Estimated by a model fitted to DFT

Nb3Au(110) [Pm-3n] on TaN(11-20) [P-6m2] by surrogate r2SCAN+rVV10 -> W_sep 4.3 J m⁻²
R3m RbIO3(11-20) on R3c BiAlO3(11-20) by surrogate r2SCAN+rVV10 -> W_sep 0.9 J m⁻²
Ni(100) [Fm-3m] on SiS2(110) [Ibam] by surrogate r2SCAN+rVV10 (remark: this method failed a lab check: work of separation) -> W_sep 1.4 J m⁻²
Im-3m W(110) on Fm-3m Ac(111) by surrogate r2SCAN+rVV10 -> W_sep 3 J m⁻²
LaYO3(001) [Pnma] on Cu2O(110) [Pn-3m] by surrogate r2SCAN+rVV10 -> W_sep 1.8 J m⁻²
NbRh3(100) [Pm-3m] on V3B2(110) [P4/mbm] by surrogate r2SCAN+rVV10 -> W_sep 5.5 J m⁻²
Ni3B(001) [Pnma] on SiC(110) [F-43m] by surrogate r2SCAN+rVV10 (remark: this method failed a lab check: work of separation) -> W_sep 3.8 J m⁻²
YNi2(100) [Fd-3m] on HfO2(001) [P42/nmc] by surrogate r2SCAN+rVV10 (remark: this method failed a lab check: work of separation) -> W_sep 2.3 J m⁻²
ErMg(100) [Pm-3m] on LuPd(100) [Pm-3m] by surrogate r2SCAN+rVV10 -> W_sep 2.9 J m⁻²
I4/mcm Ir3Si(101) on Cmce KO(111) by surrogate r2SCAN+rVV10 (remark: this method failed a lab check: work of separation) -> W_sep 0.7 J m⁻²
BaMoO3(100) [Pm-3m] on Mg2Sn(110) [Fm-3m] by surrogate r2SCAN+rVV10 (remark: this method failed a lab check: work of separation) -> W_sep 1.3 J m⁻²
ScSb(100) [Fm-3m] on InTe(100) [Fm-3m] by surrogate r2SCAN+rVV10 -> W_sep 0.6 J m⁻²
RuO2(100) [P42/mnm] on Ti2AlN(0001) [P63/mmc] by surrogate r2SCAN+rVV10 -> W_sep 6.2 J m⁻²
NbC(110)–La(111) interface by surrogate r2SCAN+rVV10 (remark: this method has passed no lab check, and failed one on pairs that react) -> W_sep 3.8 J m⁻²
ZrO2(110) [Pca21] on RbAlF4(001) [P4/mbm] by surrogate r2SCAN+rVV10 -> W_sep 0.4 J m⁻²
TaON(100) [P21/c] on MnF2(100) [P42/mnm] by surrogate r2SCAN+rVV10 -> W_sep 1.5 J m⁻²